formula, space group, system, method, remark, result
triclinic Bi4Sb2O11, "P-1, No. 2", "V_O^0, O-rich limit", ML-r²SCAN, -, E_form 2.83 eV
a-Fe51Co27B22 (at.%), -, -, ML-r²SCAN, a learned potential made the glass, mass density (ρ) 7.62 g/cm3
cubic Si (100) on a tetragonal PbClF (001) substrate, -, -, ML-r2SCAN+rVV10 with HSE06 band edges, -, VBO (Si − PbClF) 2.96 eV
Se, Pm-3m, (100) surface, ML-r2SCAN+rVV10, -, E_vac − EF 5.11 eV
cubic RuAl (100)/hexagonal AlN (0001)A, -, -, ML-r2SCAN+rVV10 with HSE06 band edges, this method failed a lab check, ΦBn 3.14 eV
1L-TiS3/NiSi2 (111) interface, -, -, ML-r2SCAN+rVV10, -, ideal work of separation (unrelaxed) 0.62 J m-2
orthorhombic K2As3, "Fmmm, No. 69", -, "ML-HSE06 with spin-orbit coupling where it matters, averaged at 300 K, over all directions", -, direction-averaged hole mass from HSE06 0.51 mₑ
Cd-doped Al at 400 K, -, -, ML-r²SCAN, -, grain-boundary segregation free energy ΔG_seg -0.40 eV
rhombohedral Nb5Zr4SiC7, "R32, No. 155", -, ML-r²SCAN, -, predicted bandgap 0.00 eV
K-doped Pt at 550 K, -, -, ML-r²SCAN, -, grain-boundary segregation free energy ΔG_seg -1.32 eV
orthorhombic Sn2Zn2La3, "Immm, No. 71", -, ML-r²SCAN, -, intrinsic resistivity at 300 K 113 uOhm cm
monoclinic NaNH11B3, "Cc, No. 9", -, ML-r2SCAN+rVV10, without LO-TO splitting, highest Γ-point phonon frequency 3330 cm-1